Estimates for ideal, clean interfaces

compound  method  remark  ideal work of separation [J m⁻²]
Cmcm SrSn(010) on P21/m Nb2Se3(10-1)  estimated r2SCAN+rVV10  -  0.96
cubic CdS(110)/Ag2SO4(011)  estimated r2SCAN+rVV10  -  0.95
Nb3Sn(110)/ScNiBi(110)  estimated r2SCAN+rVV10  this method failed a lab check: work of separation  2.94
ScAl3(100)/Ni3N(0001)  estimated r2SCAN+rVV10  -  4.3